compound; symmetry; system; method; remark; result
Ni₃Zn(110) surface; Pm3̄m; -; ML-RPBE; -; N adsorption energy (RPBE) -0.20 eV
TlZnBi(101) surface; Pnma; -; ML-r2SCAN+rVV10; -; workfunction 3.85 eV
tetragonal ZrH₂ (112) on chalcopyrite AgAlTe₂ (101); -; -; ML-r2SCAN+rVV10; this method failed a lab check; W_sep 1.19 J/m²
amorphous Sb6Se58Zn36; -; -; ML-r2SCAN+rVV10; a learned potential made the glass; Young's modulus (Y) 31.6 GPa
CuAuIn₂S₄; Fmm2; Mg-for-In substitution; ML-HSE; further charges may be stable; (0/−1) acceptor level above the valence band 0.12 eV
SrSn₀.₂₅Ti₀.₇₅O₃/KNbO₃ heterojunction, strained to SrTiO₃ (001); -; -; an ML model of a dielectric-dependent hybrid + SOC; this method failed a lab check; valence band discontinuity ΔEv (positive if higher in the first layer) -0.01 eV
NbPt2Au; P4/mmm; neutral Au vacancy, Au-rich; ML-r²SCAN; -; energy of formation 0.64 eV
NiCu₃Ga₄Al₄; R3m; -; ML-r²SCAN; -; estimated energy gap 0.00 eV
GaPSb (Sb fraction 0.5625)/AlGaSb (Al fraction 0.625) heterojunction, strained to GaSb (110); -; -; ML-HSE06 + SOC; this method failed a lab check; conduction band discontinuity ΔEc (positive if higher in the second layer) 0.86 eV
Li₂MgCl₄; Cmmm; -; ML-r2SCAN+rVV10; -; average electron effective mass 0.46 m_e
Hf₂In₃Sn₃(112) surface; Pmmm; -; ML-RPBE; -; O adsorption energy (RPBE) -1.24 eV
B₃₀H₂₈O₄S₄; P1̄; -; ML-r2SCAN+rVV10; -; effective mass (holes) 9.6 m_e